According to ML-HSE06+SOC, the ZnTe/ZnCdTe (Zn content 56.25%) interface, (001) orientation, at the in-plane lattice constant of ZnTe (remark: this method failed a lab check) has a CBO (second layer relative to the first layer) of -0.3 eV.
According to ML-HSE06+SOC, In0.3125Al0.6875As0.5Sb0.5/In0.25Al0.75As on GaAs(001) (remark: this method failed a lab check) has a CBO (second layer relative to the first layer) of 0.1 eV.